Estimated by a model fitted to DFT

- HfO2 [Pca21], Br on O's site next to Ta on Hf's site: surrogate HSE06 (remark: shallow levels aren't counted) charge-state transition level (5-/6-) referenced to the VBM 5.93 eV